Al2PtZn3 in Fmmm by ML-r2SCAN → reflectance (650 nm) 64.8 %
CuSc6Te5 in C2/m, #12 by ML-r2SCAN → reflectance (650 nm) 31.5 %
CrRh3Ga2 in Cmmm, #65 by ML-r2SCAN → reflectance (650 nm) 54.5 %
Cr3CoAs4 in Cmc21, #36 by ML-r2SCAN → reflectance (650 nm) 46.1 %